Machine-learning estimates for materials that may not exist (not simulated directly):

With ML-r2SCAN meta-GGA, we obtain for IrFe<sub>8</sub>Mo<sub>3</sub> (P2/m, #10) an interband ε<sub>2</sub> at 1 eV of 51.9. Calculations on Ni<sub>4</sub>CuAl<sub>3</sub>Ta<sub>6</sub>Mg<sub>3</sub>Y (P-42m, #111) with ML-r2SCAN meta-GGA yield an interband ε<sub>2</sub> at 1 eV of 36.9.